Neural-network predictions (not first-principles results):

ML-DFT-r2SCAN run on orthorhombic Ca2P3Rh3 [Immm] finished: N(EF) = 0.351 per eV per atom
ML-DFT-r2SCAN run on orthorhombic Ni2Ta3V [Fmm2] finished: average volume per atom = 14.6 A^3/atom
ML-DFT-r2SCAN run on orthorhombic ScZr2 [Cmcm] finished: ⟨ε2^inter⟩ (800–2500 nm) = 42.1
ML-DFT-r2SCAN run on tetragonal AuBNiPd2 [P4/m] finished: transport spin polarization = 18 %